Compound, Space group, Case, Functional, Remark, Result
RbF·Cu2O, "Pnma, no. 62", -, ML-r²SCAN, -, m_h 2.87 mₑ
"Fm-3m RbF(100) grown on C2221 BaNb2O6(001), coincidence cell 2", -, -, ML-r2SCAN+rVV10 with HSE06 band edges, -, band offset VBM(RbF) − VBM(BaNb2O6) -1.60 eV
"InxAl1−xP (x = 0.625)–HgxZn1−xS (x = 0.3125) heterointerface, coherently strained to (110)-oriented GaAs", -, -, ML-HSE06+SOC, this method failed a lab check, band offset CBM(Hg0.3125Zn0.6875S) − CBM(In0.625Al0.375P) -0.71 eV
a-Si0.62Hf0.38ON0.667, -, -, ML-r2SCAN+rVV10, a learned potential made the glass, mass density ρ_m 5.49 g/cm^3
ZnCaY4Cu2O10, Pmc21, -, ML-r²SCAN, -, electron effective mass m* 9.9 mₑ
ScAlTe3, "Cmc21, no. 36", -, ML-r2SCAN+rVV10, -, m_h 0.52 mₑ
TiCrCAs, P-3, -, ML-r²SCAN, -, Drude plasma frequency 1.84 eV
Ta0.8Ga0.2O2.3 on a GaN substrate, -, -, ML-r2SCAN with hybrid band edges, a learned potential made the glass; this method failed a lab check, electron tunneling barrier 1.40 eV
Sr3As4, "Fdd2, no. 43", vacant As site, ML-r2SCAN+rVV10 with HSE06 band edges, further charges may be stable, (+/0) level relative to the valence band maximum 1.09 eV
F-43m ZnS(110) grown on F-43m InP(110), -, -, ML-r2SCAN+rVV10 with HSE06 band edges, -, band offset VBM(ZnS) − VBM(InP) -0.92 eV
amorphous Si67K24Na5B4 oxide, -, -, ML-r2SCAN+rVV10, a learned potential made the glass, mass density ρ_m 2.22 g/cm^3
SnGeSi, "C2/c, no. 15", (100) face, ML-r²SCAN, -, E_ad of N using r²SCAN 0.23 eV
In0.3125Al0.6875As/AlSb on InP(001), -, -, ML-HSE06+SOC, this method failed a lab check, band offset CBM(AlSb) − CBM(In0.3125Al0.6875As) 0.12 eV
Zn2BiRuO6, Pmma, -, ML-r²SCAN, -, predicted bandgap 0.51 eV
BaDyV4O7, "Cmc21, no. 36", -, ML-r2SCAN+U, 4f levels left out, predicted bandgap 0.53 eV
Ca5MgZn4, P4/mmm, (201) surface, ML-r²SCAN, -, vacuum work function 2.99 eV
MgAl3PO8, "R-3m, no. 166", (10-14) face, ML-r²SCAN, -, E_vac − E_VBM 6.81 eV
Ba2CoTeO6, Fm-3m, "(100) surface, from the bulk band edges", ML-HSE, -, E_vac − E_VBM 4.20 eV
Na2GaAlS4, "I-4, no. 82", at 300 K, ML-r2SCAN+rVV10, -, isotopically pure lattice thermal conductivity 1.96 W/(m K)
1L-WSSe (S side down)/Ir(110) interface, -, -, ML-r2SCAN+rVV10, -, unrelaxed interfacial cleavage energy 1.72 J/m2
CuScO2, "R-3m, no. 166", H interstitial defect, ML-DD-RSH-CAM, further charges may be stable, (+/0) level relative to the valence band maximum 1.79 eV
Pd2Sn, "Pnma, no. 62", "neutral vacant Pd site, Pd-rich", ML-r²SCAN, -, formation energy E_f 0.88 eV
monolayer PtSe2 on Co(10-10), -, -, ML-r2SCAN+rVV10 with HSE06 band edges, this method failed a lab check, electron Schottky barrier 1.10 eV
R-3m GaGeTe(0001) grown on P-3c1 Mg4Nb2O9(0001), -, -, ML-r2SCAN+rVV10 with HSE06 band edges, -, band offset VBM(GaGeTe) − VBM(Mg4Nb2O9) 1.69 eV
Im-3m Na(110) on Im-3m Ta(110), -, -, ML-r2SCAN+rVV10, this method failed a lab check, work of separation W_sep 1.39 J/m2
amorphous Ge85B9La6 oxide, -, -, ML-r²SCAN, a learned potential made the glass, ε_s 6.76
1L-ZrNCl/Sb(01-12) interface, -, -, ML-r2SCAN+rVV10, -, unrelaxed interfacial cleavage energy 0.27 J/m2
"In0.625Al0.25Ga0.125As0.3125P0.6875–AlAs1−xSbx (x = 0.125) heterointerface, coherently strained to (001)-oriented InP", -, -, ML-HSE06+SOC, this method failed a lab check, band offset CBM(AlAs0.875Sb0.125) − CBM(In0.625Al0.25Ga0.125As0.3125P0.6875) 0.16 eV
Rb4Cr3Sn3O14, "R3, no. 146", at 300 K, ML-r²SCAN, -, isotopically pure lattice thermal conductivity 2.74 W/(m K)
Fm-3m Ag(111) deposited on I4/mmm CaO2(001), -, -, ML-r2SCAN+rVV10 with HSE06 band edges, this method failed a lab check, electron Schottky barrier 3.12 eV
Sm0.7Zn0.3O1.35 on a GaN substrate, -, -, ML-r2SCAN with hybrid band edges, a learned potential made the glass; this method failed a lab check; 4f levels left out, electron tunneling barrier 0.79 eV
CsRbAu2, R-3m, "P on Cs's site, in the growth that favours it most", ML-r2SCAN with HSE06 band edges, further charges may be stable, formation energy with the Fermi level at midgap 1.84 eV